Machine-learning estimates for known or invented materials

ML-DFT-r2SCAN run on Al₄Co₃Cr₅In₃ [Cmmm, No. 65] finished: interband ε2 (5 eV) = 10
ML-DFT-r2SCAN run on Ba6IrGa2 [Amm2] finished: interband ε2 (5 eV) = 3.4